Surrogate-model predictions

Task: estimate the ML-HSE06 result for the nearest-neighbour pair of the F_i defect and Al substituting for Ga in zinc-blende GaAs (remark: shallow levels aren't counted).
Answer: ε(+1/-1) measured down from the conduction band edge 1.13 eV

Task: estimate the ML-predicted HSE06 result for a single Ga atom replacing Ce directly beside the Cl interstitial in fluorite CeO2 (remark: shallow levels aren't counted).
Answer: energy of the -1/-2 transition below the conduction band bottom 0.66 eV

Task: estimate the estimated HSE06 result for the Cl_O-Sr_Y pair in cubic Y2O3 (remark: shallow levels aren't counted).
Answer: transition level below conduction band (-1/-2) 0.03 eV

Task: estimate the surrogate HSE06 result for the nearest-neighbour pair of Te on the N sublattice and substitutional N on the Al site in wurtzite AlN (remark: shallow levels aren't counted).
Answer: transition level below conduction band (-3/-4) 0 eV

Q: What does ML-predicted HSE06 give for Cu on Zr's site next to In on Zr's site in m-ZrO2 (remark: shallow levels aren't counted)?
A: The depth of the 0/-1 level below the CBM is 4.24 eV.

Task: estimate the ML-HSE06 result for In occupying one Hf site adjacent to interstitial Be in monoclinic HfO2 in P21/c (remark: shallow levels aren't counted).
Answer: distance of the -1/-2 level below the conduction band 0.09 eV

Q: What does ML-estimated HSE06 give for a nearest-neighbor pair of a Cu_i interstitial and a vacancy on the N site in wurtzite GaN in P63mc (remark: shallow levels aren't counted)?
A: The +1/0 transition level relative to the CBM (downward) is 0.84 eV.

Q: What does ML-HSE06 give for substitutional P on the N sublattice next to a vacancy on the Si site in beta-Si3N4 in P63/m (remark: shallow levels aren't counted)?
A: The transition level below conduction band (+2/+1) is 4.11 eV.

Q: What does surrogate HSE06 give for Hf on B's site next to a vacancy of N in h-BN in P63/mmc (remark: shallow levels aren't counted)?
A: The depth of the 0/-1 level below the CBM is 1.04 eV.

Q: What does ML-estimated HSE06 give for W on Si's site next to Zn on C's site in 4H-SiC in P63mc (remark: shallow levels aren't counted)?
A: The transition level below conduction band (+2/+1) is 2.88 eV.

Task: estimate the ML-predicted HSE06 result for Cu on La's site next to Sr on La's site in A-type La2O3 (remark: shallow levels aren't counted).
Answer: -2/-3 thermodynamic level below the CBM 3.27 eV

Task: estimate the ML-HSE06 result for the Na_Ga-Re_Ga pair in β-Ga2O3 in C2/m (remark: shallow levels aren't counted).
Answer: ε(+2/+1) measured down from the conduction band edge 2.9 eV

Q: What does surrogate HSE06 give for a complex of Li at a Hf site and Mg at a Hf site in HfZrO4 in Pc (an ordered alloy) (remark: shallow levels aren't counted)?
A: The CBM-referenced depth of ε(0/-1) is 4.43 eV.

Task: estimate the ML-HSE06 result for the C_Si-Ca_Si pair in alpha-quartz SiO2 (remark: shallow levels aren't counted).
Answer: +2/+1 transition level relative to the CBM (downward) 7.34 eV

Task: estimate the ML-predicted HSE06 result for a complex of Cu on the Al site and an extra, interstitial F atom in alpha-Al2O3 in R-3c (remark: shallow levels aren't counted).
Answer: CBM-referenced depth of ε(0/-1) 6.6 eV

Q: What does ML-estimated HSE06 give for the C_In-Na_i pair in zinc-blende InP in F-43m (remark: shallow levels aren't counted)?
A: The +2/0 thermodynamic level below the CBM is 0.49 eV.